Surrogate-model predictions for possibly hypothetical materials (not simulated directly):

At the ML-r²SCAN level, a (111) slab of Fe3Hf3Ca2Li4P4N2 (space group C2/c) shows a surface energy of 1.2 J m-2.
According to ML-RPBE, a (101) slab of ScBiSiO5 (space group P2_1/c) has a RPBE adsorption energy of CH3 of 1.3 eV.
According to ML-r²SCAN, Ca3Ag3Au2 (space group P-62m) has an incompressibility of 55 GPa.
According to ML-r2SCAN+rVV10, the (110) surface of Li2AuTaTe4 (space group P-42m) has a surface energy of 0.3 J m-2.